Approximate values from a learned model for real and hypothetical materials (not calculations):

NaGeSiN3 (P21) was studied in ML-r2SCAN+rVV10, where its energy offset between the first and second valence bands equals 0.15 eV.
C24H34N2O12 (P-1) was studied in ML-r2SCAN+rVV10, where its energy offset between the first and second valence bands equals 0.14 eV.
Within ML-r²SCAN, BaZn2V2O8 (R-3) is found to have an energy offset between the first and second valence bands of 0.00 eV.
RbPF6 (R-3m) was studied in ML-r²SCAN, where its energy offset between the first and second valence bands equals 0.01 eV.
Within ML-r²SCAN, Ba4(BO3)2(O2) (P-1) is found to have an energy offset between the first and second valence bands of 0.05 eV.
Within ML-r2SCAN+rVV10, La3Y2BiSe9 (C2) is found to have an energy offset between the first and second valence bands of 0.17 eV.
K3Na3Sc4Ga2O12 (Cmc21) was studied in ML-r²SCAN, where its energy offset between the first and second valence bands equals 0.00 eV.
Within ML-r2SCAN+rVV10, Mg3SbP (P21212) is found to have an energy offset between the first and second valence bands of 0.02 eV.
C8H7N3O3 (Cc) was studied in ML-r2SCAN+rVV10, where its energy offset between the first and second valence bands equals 0.00 eV.
C4H2Cl2N2S (P21/c) was studied in ML-r2SCAN+rVV10, where its energy offset between the first and second valence bands equals 0.00 eV.
Within ML-r2SCAN+rVV10, GaOBr (Pca21) is found to have an energy offset between the first and second valence bands of 0.01 eV.
Rb15Ba2Mg3Tl3Br34 (P-1) was studied in ML-r2SCAN+rVV10, where its energy offset between the first and second valence bands equals 0.01 eV.
Within ML-r2SCAN+rVV10, GeF2 (P212121) is found to have an energy offset between the first and second valence bands of 0.05 eV.
ZnBeSe2 (Pmn21) was studied in ML-r²SCAN, where its energy offset between the first and second valence bands equals 0.07 eV.
Within ML-r2SCAN+rVV10, Na2S5 (P212121) is found to have an energy offset between the first and second valence bands of 0.00 eV.
Within ML-r²SCAN, Na2B2S7 (C2/c) is found to have an energy offset between the first and second valence bands of 0.06 eV.
Within ML-r²SCAN, Na3Ca2PaS6 (C2/m) is found to have an energy offset between the first and second valence bands of 0.01 eV.
Within ML-r2SCAN+rVV10, Cs3ZnI5 (Pnma) is found to have an energy offset between the first and second valence bands of 0.00 eV.
Ag2CdSiSeS3 (P3m1) was studied in ML-r²SCAN, where its energy offset between the first and second valence bands equals 0.06 eV.
Sr4Te3F2 (C2/m) was studied in ML-r2SCAN+rVV10, where its energy offset between the first and second valence bands equals 0.15 eV.
PrGdTeSeI2 (P-1) was studied in ML-r2SCAN+rVV10, where its energy offset between the first and second valence bands equals 0.10 eV.
C16H14N4O3S (P-1) was studied in ML-r2SCAN+rVV10, where its energy offset between the first and second valence bands equals 0.06 eV.
Within ML-r²SCAN, SrMg2MnH8 (P-3m1) is found to have an energy offset between the first and second valence bands of 0.06 eV.
Within ML-r2SCAN+rVV10, Tl4GaCl5 (I4/mmm) is found to have an energy offset between the first and second valence bands of 0.59 eV.